# Machine-learning estimates (not first-principles results)

SrZn₂P₂(0001) (P-3m1) covered by Cs₂GeF₆(111) (Fm-3m) by ML-r2SCAN+rVV10 with HSE06 band edges -> ΔE_v (Cs₂GeF₆ relative to SrZn₂P₂) -6.08 eV
Tm₂O₂S(0001) (P-3m1) covered by Zn₂SnO₄(101) (Imma) [spinel (111)] by ML-r2SCAN+rVV10 with HSE06 band edges (remark: 4f levels left out) -> ΔE_v (Zn₂SnO₄ relative to Tm₂O₂S) -0.88 eV
PbTi₃O₇(001) (P2₁/m) covered by NaCl(110) (Fm-3m) by ML-r2SCAN+rVV10 with HSE06 band edges -> ΔE_v (NaCl relative to PbTi₃O₇) -1.22 eV
R3m GeTe(11-20) on F-43m DyNiSb(100) by ML-r2SCAN+rVV10 with HSE06 band edges (remark: 4f levels left out) -> ΔE_v (GeTe relative to DyNiSb) 0.03 eV
Te₂O₅(001) (P2₁) covered by RbSmO₂(0001) (R-3m) by ML-r2SCAN+rVV10 with HSE06 band edges (remark: 4f levels left out) -> ΔE_v (RbSmO₂ relative to Te₂O₅) 2.14 eV
LaCuO₂(01-12) (R-3m) covered by CuCrO₂(1-102) (R-3m) by ML-r2SCAN+rVV10 with HSE06 band edges -> ΔE_v (CuCrO₂ relative to LaCuO₂) 0.65 eV
P63/mmc YSF(0001) on Pnma SrGd2O4(001) by ML-r2SCAN+rVV10 with HSE06 band edges (remark: 4f levels left out) -> ΔE_v (YSF relative to SrGd₂O₄) 0.47 eV
Pnma ThS2(011) on R-3m TlBiS2(0001) by ML-r2SCAN+rVV10 with HSE06 band edges -> ΔE_v (ThS₂ relative to TlBiS₂) -1.34 eV
B(10-11) (R-3m) covered by AgAlS₂(103) (I-42d) by ML-r2SCAN+rVV10 with HSE06 band edges -> ΔE_v (AgAlS₂ relative to B) -1.48 eV
P63mc GaN(11-20) on C2/m MnPS3(001) by ML-r2SCAN+rVV10 with HSE06 band edges -> ΔE_v (GaN relative to MnPS₃) 0.56 eV
TiO₂(101) (I4₁/amd) covered by BaCu₂Se₂(001) (Pnma) by ML-r2SCAN+rVV10 with HSE06 band edges -> ΔE_v (BaCu₂Se₂ relative to TiO₂) 3.09 eV
Si(110) (Fd-3m) covered by Ba₃P₂O₈(0001) (R-3m), lattice match 2 by ML-r2SCAN+rVV10 with HSE06 band edges -> ΔE_v (Ba₃P₂O₈ relative to Si) -0.64 eV
Fm-3m CaF2(110) on P63/mmc MoS2(0001), fit 2 by ML-r2SCAN+rVV10 with HSE06 band edges -> ΔE_v (CaF₂ relative to MoS₂) -3.25 eV
FeSe₂(010) (Pnnm) covered by AgScO₂(0001) (R-3m) by ML-r2SCAN+rVV10 with HSE06 band edges -> ΔE_v (AgScO₂ relative to FeSe₂) -0.03 eV
Pnma Sb2S3(100) on F-43m LiZnP(110), fit 2 by ML-r2SCAN+rVV10 with HSE06 band edges -> ΔE_v (Sb₂S₃ relative to LiZnP) -1.16 eV
BaHI(001) (P4/nmm) covered by CuAlS₂(101) (I-42d) by ML-r2SCAN+rVV10 with HSE06 band edges -> ΔE_v (CuAlS₂ relative to BaHI) 0.24 eV